Formula & Functional & Valence-band offset (film minus the substrate) [eV] \\
\hline
ScNiSb(100)/LuPO₄(110) interface & ML-r2SCAN+rVV10 with HSE06 band edges & 5.4 \\
P21/m Zn3Mo2O9(001) on I-42d SiO2(101) & ML-r2SCAN+rVV10 with HSE06 band edges & 1.4 \\
Cmce Ba5Sb4(201) on P-6c2 SrGeSi3O9(0001) & ML-r2SCAN+rVV10 with HSE06 band edges & 4.2 \\
C2/m In2Ge2O7(010) on I41/amd TiO2(101) & ML-r2SCAN+rVV10 with HSE06 band edges & -0.2 \\